Within ML-r2SCAN, Fe$_{2}$Zr$_{2}$NbN$_{5}$ (Cm, #8) is found to have a predicted band gap of 0.00 eV.
the zinc selenide/Al$_{0.625}$Ga$_{0.375}$As$_{0.5}$P$_{0.5}$ heterojunction, coherently strained to (001)-oriented ZnSe was studied in ML-HSE06 + SOC (remark: this method failed a lab check), where its electron barrier from the first layer into the second equals 0.06 eV.
FrCaMg$_{2}$ZnP$_{3}$ (P1, #1) (temperature: 300) was studied in ML-r2SCAN+rVV10, where its mean lattice thermal conductivity with one isotope of each element at 300 K by the Boltzmann equation in r2SCAN equals 1.98 W/(m K).
Within ML-r2SCAN+rVV10, Ga$_{13}$BiSbAs$_{13}$ (I4$_{1}$/a, #88) (remark: without LO-TO splitting) is found to have a top optical phonon of 265 cm-1.
Within ML-r2SCAN+rVV10 with HSE06 band edges, a hafnium disulfide (0001) [P-3m1]/Sr$_{3}$Sn$_{2}$O$_{7}$(100) [Cmcm] stack is found to have a valence offset (film less substrate) of -0.57 eV.
A neutral N vacancy in W3Ti5N8 (R-3m) (N-rich) was studied in ML-r2SCAN, where its defect formation energy equals 0.47 eV.
the HfTi$_{2}$AlB$_{8}$ (0001) surface (P6/mmm, #191) was studied in ML-r2SCAN, where its surface energy equals 1.66 J/m2.
Sc3RuC4 on Cd2SeTe(001) was studied in ML-r2SCAN, where its interface energy equals -0.77 J/m².
Within an ML model of a learned potential, amorphous Si$_{0.93}$Ta$_{0.07}$O$_{1.48}$N$_{0.37}$ is found to have a density of 2.83 g/cm³.
Within ML-r2SCAN, KSmCoO$_{3}$ (C2/m, #12) is found to have a bulk modulus of 85 GPa.
PdIr$_{2}$Au (P4/mmm, #123) was studied in ML-r2SCAN, where its phonon-limited resistivity at 300 K equals 12.3 μΩ cm.
Within ML-r2SCAN, the Na$_{4}$BAl$_{2}$Si$_{3}$O$_{12}$Br (010) surface (Cc, #9) is found to have an ionization energy of 5.71 eV.
Within ML-r2SCAN, Sc$_{5}$Nb$_{2}$C$_{5}$ (C2/m, #12) is found to have a plasma frequency of 2.31 eV.
Within ML-HSE06 with spin-orbit coupling where it matters, averaged at 300 K, over all directions, CdSMn (I2$_{1}$2$_{1}$2$_{1}$, #24) is found to have a mean hole mass in HSE06 of 1.10 mₑ.
Within ML-r2SCAN, the CaMgBe$_{4}$Zn$_{4}$C$_{2}$N$_{4}$ (-144) surface (P-1, #2) is found to have a surface energy of 1.11 J/m2.
A native Sm interstitial (Sm$_{i}$) in Sm$_{2}$Mg$_{2}$Sn$_{3}$WO$_{14}$ (P4/mmm, #123) (under the most favorable growth conditions for the defect) was studied in ML-r2SCAN with HSE06 band edges (remark: further charges may be stable), where its formation energy with Fermi level in mid gap equals 1.61 eV.